Learned estimates of DFT results for real and hypothetical materials (not first-principles results)

ML-DFT-r2SCAN predicts that MgMn2Al2 (P4/mbm) has an E_coh of 3.15 eV/atom.
ML-r2SCAN+rVV10 predicts that tetragonal zinc manganese selenide Zn3MnSe4 (I-42m, No. 121) has an E_coh of 3.22 eV/atom.
ML-DFT-r2SCAN predicts that triclinic Ba-Sr-Mn-Sn compound Ba13Sr2Mn10Sn14 (P-1, No. 2) has an E_coh of 3.31 eV/atom.
ML-DFT-r2SCAN gives tetragonal Al2Au2Cr8NSc3 (P422, No. 89) an E_coh of 4.11 eV/atom.
ML-DFT-r2SCAN gives triclinic Nb4Sc3Sn6Ti2Zr (P1, No. 1) an E_coh of 5.01 eV/atom.
ML-DFT-r2SCAN gives orthorhombic ordered Sn0.25Ge0.25Si0.5 (Pna21, No. 33) an E_coh of 3.99 eV/atom.
ML-DFT-r2SCAN predicts that FeCoTeO6 (P1) has an E_coh of 4.47 eV/atom.
ML-r2SCAN+rVV10 predicts that Y2Se3Ge4 (P41212) has an E_coh of 4.65 eV/atom.
ML-DFT-r2SCAN predicts that hexagonal Hf-Ga-Cr compound Hf6Ga2Cr (P-62m, No. 189) has an E_coh of 5.50 eV/atom.
ML-DFT-r2SCAN gives triclinic Cu4InMgNi2Rh5 (P-1, No. 2) an E_coh of 4.44 eV/atom.
ML-DFT-r2SCAN predicts that Lu3O4F (C2) has an E_coh of 7.05 eV/atom.
ML-DFT-r2SCAN gives hexagonal barium calcium sulfide BaCa3S3 (P63/m, No. 176) an E_coh of 4.43 eV/atom.
ML-DFT-r2SCAN gives monoclinic Ru-Al compound Ru8Al (Cm, No. 8) an E_coh of 6.12 eV/atom.
ML-r2SCAN+rVV10 predicts that rhombohedral lithium cadmium chloride LiCdCl3 (R3c, No. 161) has an E_coh of 3.03 eV/atom.
ML-DFT-r2SCAN predicts that Co2Au2Se5 (I4/m) has an E_coh of 3.36 eV/atom.
ML-DFT-r2SCAN gives cubic Nb-Fe-Al compound NbFe14Al (Pm-3m, No. 221) an E_coh of 4.75 eV/atom.